Rough figures, taken from calculations and perturbed at random

Compound; Space group; Case; Method; Remark; Result
monoclinic ZrO2; P21/c; nearest-neighbour pair of the Si-on-Zr substitution and Ga substituting for Zr; approximate HSE06; -; energy lowering upon pairing, Ga_Zr(-1) + Si_Zr(0) → Ga_Zr–Si_Zr(-1) 0.14 eV
3C-SiC; F-43m; complex of C replacing a Si atom and substitutional O on the C sublattice; approximate HSE06; -; binding energy of the +1 complex 1.51 eV
low quartz (SiO2); -; complex of C at an O site and a Cu atom at an interstitial site; approximate HSE06; -; binding energy (positive if they attract) (between neutral defects) 4.15 eV
m-HfO2; -; silicon on the hafnium site beside aluminum on the hafnium site; approximate HSE06; the host may rearrange around Al_Hf–Si_Hf(+1); binding energy (positive if they attract) (Al_Hf(0) + Si_Hf(+1) → Al_Hf–Si_Hf(+1)) 0.67 eV